Estimates for ideal, clean interfaces

With ML-estimated r²SCAN+rVV10, we obtain for C2/m TaTe2(20-1) on Fm-3m PbSe(110) (remark: this method failed a lab check: work of separation) an ideal work of separation of 0.4 J m⁻².

Calculations on cubic NbN(100) grown on tetragonal Ba2SnO4(001) with ML-estimated r²SCAN+rVV10 (remark: this method failed a lab check: work of separation) yield an ideal work of separation of 0.7 J m⁻².

Calculations on cubic PrH2(111) grown on hexagonal TiSe(10-10) with ML-estimated r²SCAN+rVV10 yield an ideal work of separation of 1.1 J m⁻².

With ML-estimated r²SCAN+rVV10, we obtain for cubic NbRh3(100) grown on tetragonal Ba2Nb5O9(001) an ideal work of separation of 2 J m⁻².

Calculations on tetragonal BaSe3(100) grown on tetragonal YVO4(100) with ML-estimated r²SCAN+rVV10 yield an ideal work of separation of 0.4 J m⁻².

With ML-estimated r²SCAN+rVV10, we obtain for cubic Cu(111) grown on orthorhombic YCuS2(101) (remark: this method failed a lab check: work of separation) an ideal work of separation of 1.3 J m⁻².

With ML-estimated r²SCAN+rVV10, we obtain for hexagonal Nb2GaC(0001) grown on tetragonal CaWO4(001) (remark: this method failed a lab check: work of separation) an ideal work of separation of 2.2 J m⁻².

Calculations on F-43m GaSb(110) on P-43m Cu3VS4(110) with ML-estimated r²SCAN+rVV10 yield an ideal work of separation of 0.7 J m⁻².

With ML-estimated r²SCAN+rVV10, we obtain for Pm-3m ScAl3(100) on Pm-3m PrCd(100) an ideal work of separation of 2.1 J m⁻².

Calculations on cubic Ir(111) grown on cubic HfO2(110) with ML-estimated r²SCAN+rVV10 (remark: this method failed a lab check: work of separation) yield an ideal work of separation of 1.6 J m⁻².

Calculations on trigonal Ta2N(10-10) grown on orthorhombic YAlO3(001) with ML-estimated r²SCAN+rVV10 (remark: this method failed a lab check: work of separation) yield an ideal work of separation of 2 J m⁻².

Calculations on tetragonal Sr3Ti2O7(001) grown on tetragonal Ga2AsP(100) [zincblende (110)] with ML-estimated r²SCAN+rVV10 yield an ideal work of separation of 0.9 J m⁻².

With ML-estimated r²SCAN+rVV10, we obtain for Fd-3m Si(100) on P-43m Cu3TaSe4(110) an ideal work of separation of 1 J m⁻².

With ML-estimated r²SCAN+rVV10, we obtain for cubic Ba3SnO(100) grown on cubic YRh2(110) an ideal work of separation of 2.3 J m⁻².

Calculations on hexagonal Ru7B3(10-10) grown on monoclinic ScNbO4(010) with ML-estimated r²SCAN+rVV10 (remark: this method failed a lab check: work of separation) yield an ideal work of separation of 1.3 J m⁻².

Calculations on cubic OsSi(110) grown on cubic Li2AgSb(110) with ML-estimated r²SCAN+rVV10 yield an ideal work of separation of 1.9 J m⁻².

With ML-estimated r²SCAN+rVV10, we obtain for hexagonal LaCu2(10-11) grown on hexagonal LiO(0001) (remark: this method failed a lab check: work of separation) an ideal work of separation of 5.3 J m⁻².

Calculations on Fm-3m Co2FeAl(111) on P4/mbm Nb3B2(111) with ML-estimated r²SCAN+rVV10 yield an ideal work of separation of 4.7 J m⁻².

With ML-estimated r²SCAN+rVV10, we obtain for orthorhombic Pd3Te2(110) grown on cubic Mg2Si(111) (remark: this method failed a lab check: work of separation) an ideal work of separation of 1.6 J m⁻².

Calculations on SiO2(100) [P41212] grown on cubic Lu2Ti2O7(110) with ML-estimated r²SCAN+rVV10 yield an ideal work of separation of 1.8 J m⁻².

Calculations on I41/amd Mo2N(001) on Pnma YF3(010) with ML-estimated r²SCAN+rVV10 (remark: this method failed a lab check: work of separation) yield an ideal work of separation of 0.8 J m⁻².

Calculations on K(110) on a LiCl(001) (rock salt structure) substrate with ML-estimated r²SCAN+rVV10 (remark: this method failed a lab check: a work of adhesion's change between two substrates) yield an ideal work of separation of 0.3 J m⁻².

With ML-estimated r²SCAN+rVV10, we obtain for R-3m Ca2PI(0001) on I4/mcm BaTe2(100) an ideal work of separation of 0.5 J m⁻².

With ML-estimated r²SCAN+rVV10, we obtain for Fm-3m Al(100) on F-43m BN(100) (remark: this method failed a lab check: work of separation) an ideal work of separation of 2.7 J m⁻².

Calculations on Cmcm ZrSi(010) on C2/m CoGe(001) with ML-estimated r²SCAN+rVV10 yield an ideal work of separation of 3.7 J m⁻².

With ML-estimated r²SCAN+rVV10, we obtain for tetragonal Hf5Te4(110) grown on cubic ZrO2(110) (remark: this method failed a lab check: work of separation) an ideal work of separation of 1.2 J m⁻².

Calculations on Fm-3m Pt(110) on P21/c MoO2(100) with ML-estimated r²SCAN+rVV10 yield an ideal work of separation of 2.2 J m⁻².

Calculations on hexagonal La(0001) grown on cubic HoTl(100) with ML-estimated r²SCAN+rVV10 yield an ideal work of separation of 2.3 J m⁻².

Calculations on P21/m TaSe3(10-2) on Pm-3m YbHg(110) with ML-estimated r²SCAN+rVV10 yield an ideal work of separation of 1.7 J m⁻².

Calculations on tetragonal Mo2N(100) grown on hexagonal AlTi4N3(0001) with ML-estimated r²SCAN+rVV10 yield an ideal work of separation of 4.7 J m⁻².

With ML-estimated r²SCAN+rVV10, we obtain for cubic Pb(100) grown on TiO2(101) [I41/amd] (remark: this method failed a lab check: work of separation) an ideal work of separation of 0.4 J m⁻².

With ML-estimated r²SCAN+rVV10, we obtain for cubic LaPt2(100) grown on cubic Cu3TaS4(100) (remark: this method failed a lab check: work of separation) an ideal work of separation of 1.9 J m⁻².